ML estimates for materials that may not exist (not first-principles results)

Task: estimate the ML-r2SCAN+rVV10 with HSE06 band edges result for ThO2(110) on top of ScPtSb(110).
Answer: valence band lineup (film measured from the substrate) -4.24 eV

Q: What does ML-r2SCAN+rVV10 give for silicon boron zirconium oxynitride glass (Si0.55B0.29Zr0.16O1.237N0.412) (remark: a learned potential made the glass)?
A: The Young's modulus of elasticity is 86 GPa.